cadmium selenide (CdSe) (F-43m), antimony interstitial (Sb_i) / an ML model of the study of a defect (r2SCAN, against HSE06's band edges) (remark: further charges may be stable) / ΔH_f of the defect at E_F = E_VBM + E_g/2 in its most favorable growth limit: 2.46 eV
CrI (F-43m), tellurium atom occupying an iodine lattice site (TeI) / an ML model of the study of a defect (r2SCAN, against HSE06's band edges) (remark: further charges may be stable) / ΔH_f of the defect at E_F = E_VBM + E_g/2 in its most favorable growth limit: 0.50 eV
Na3VZn3P2S4O8 (Pm), dysprosium atom occupying a zinc lattice site (Dy_Zn), under the most favorable growth conditions for the defect / ML-r2SCAN with HSE06 band edges (remark: further charges may be stable) / defect formation energy with E_F halfway between the VBM and CBM: 1.77 eV
LuBiAsCl3 (P-3), interstitial H / an ML model of the study of a defect (r2SCAN+rVV10, against HSE06's band edges) (remark: further charges may be stable) / ΔH_f of the defect at E_F = E_VBM + E_g/2 in its most favorable growth limit: 1.02 eV
MgBe2Ge3SeS11 (Imm2), Al on Mg's site, in the growth that favours it most / ML-r2SCAN+rVV10 with HSE06 band edges (remark: further charges may be stable) / defect formation energy with E_F halfway between the VBM and CBM: 0.51 eV
YBiO3 (R3c), magnesium atom occupying an yttrium lattice site (MgY), under the most favorable growth conditions for the defect / ML-r2SCAN with HSE06 band edges (remark: further charges may be stable) / defect formation energy with E_F halfway between the VBM and CBM: 0.05 eV
InGa2As3 (Cc), silicon atom occupying an arsenic lattice site (SiAs), under the most favorable growth conditions for the defect / ML-r2SCAN+rVV10 with HSE06 band edges (remark: further charges may be stable) / defect formation energy with E_F halfway between the VBM and CBM: 0.58 eV
BaAg2SiSeS3 (P1), silver vacancy (VAg), under the most favorable growth conditions for the defect / ML-r2SCAN+rVV10 with HSE06 band edges (remark: further charges may be stable) / defect formation energy with E_F halfway between the VBM and CBM: -0.71 eV
sodium hexatitanate (Na2Ti6O13) (C2/m), titanium antisite on the sodium site (TiNa), under the most favorable growth conditions for the defect / ML-r2SCAN with HSE06 band edges (remark: further charges may be stable) / defect formation energy with E_F halfway between the VBM and CBM: -1.79 eV
Cu2SiTe3 (Cmc21), interstitial H / an ML model of the study of a defect (r2SCAN, against HSE06's band edges) (remark: further charges may be stable) / ΔH_f of the defect at E_F = E_VBM + E_g/2 in its most favorable growth limit: 1.06 eV
Cs4Zr5O12 (P-3m1), zirconium self-interstitial (Zr_i), under the most favorable growth conditions for the defect / ML-r2SCAN with HSE06 band edges (remark: further charges may be stable) / defect formation energy with E_F halfway between the VBM and CBM: -0.80 eV
calcium selenide (CaSe) (Fm-3m), selenium vacancy (VSe), under the most favorable growth conditions for the defect / ML-r2SCAN+rVV10 with HSE06 band edges (remark: further charges may be stable) / defect formation energy with E_F halfway between the VBM and CBM: -0.25 eV
TlGeS2 (Pnma), nitrogen atom occupying a sulfur lattice site (NS), under the most favorable growth conditions for the defect / ML-r2SCAN+rVV10 with HSE06 band edges (remark: further charges may be stable) / defect formation energy with E_F halfway between the VBM and CBM: 2.02 eV
CrGaTe3 (Pnma), interstitial Al / an ML model of the study of a defect (r2SCAN, against HSE06's band edges) (remark: further charges may be stable) / ΔH_f of the defect at E_F = E_VBM + E_g/2 in its most favorable growth limit: 2.20 eV
LiAcOBr2 (P4/nmm), Li vacancy, in the growth that favours it most / ML-r2SCAN with HSE06 band edges (remark: further charges may be stable) / defect formation energy with E_F halfway between the VBM and CBM: 0.09 eV
Ga3Ge2Te10As3Se (Pmmn), fluorine atom occupying a tellurium lattice site (FTe), under the most favorable growth conditions for the defect / ML-r2SCAN+rVV10 with HSE06 band edges (remark: further charges may be stable) / defect formation energy with E_F halfway between the VBM and CBM: 1.24 eV
CaMgTi2O6 (R3), bismuth interstitial (Bi_i) / an ML model of the study of a defect (r2SCAN, against HSE06's band edges) (remark: further charges may be stable) / ΔH_f of the defect at E_F = E_VBM + E_g/2 in its most favorable growth limit: 3.36 eV
In3GaAs4 (P1), Co on Ga's site, in the growth that favours it most / ML-r2SCAN+rVV10 with HSE06 band edges (remark: further charges may be stable) / defect formation energy with E_F halfway between the VBM and CBM: 1.28 eV
Ca2HfO4 (Fddd), calcium vacancy (VCa), under the most favorable growth conditions for the defect / ML-r2SCAN with HSE06 band edges (remark: further charges may be stable) / defect formation energy with E_F halfway between the VBM and CBM: 1.43 eV
SrPdTe (I41md), fluorine atom occupying a tellurium lattice site (FTe), under the most favorable growth conditions for the defect / ML-r2SCAN with HSE06 band edges (remark: further charges may be stable) / defect formation energy with E_F halfway between the VBM and CBM: 2.60 eV
AlTaO4 (C2/m), interstitial Mg / an ML model of the study of a defect (r2SCAN, against HSE06's band edges, with one trapped carrier's self-interaction removed) (remark: further charges may be stable) / ΔH_f of the defect at E_F = E_VBM + E_g/2 in its most favorable growth limit: -0.25 eV
β-NaFeO2-type LGSe, zirconium atom occupying a selenium lattice site (ZrSe), under the most favorable growth conditions for the defect / ML-r2SCAN+rVV10 with HSE06 band edges (remark: further charges may be stable) / defect formation energy with E_F halfway between the VBM and CBM: 3.95 eV
Sr2SnI3 (P-3m1), nickel atom occupying a tin lattice site (NiSn), under the most favorable growth conditions for the defect / ML-r2SCAN+rVV10 with HSE06 band edges (remark: further charges may be stable) / defect formation energy with E_F halfway between the VBM and CBM: 1.69 eV
gallium antimonide (GaSb) (F-43m), antimony self-interstitial (Sb_i), under the most favorable growth conditions for the defect / ML-r2SCAN+rVV10 with HSE06 band edges (remark: further charges may be stable) / defect formation energy with E_F halfway between the VBM and CBM: 3.51 eV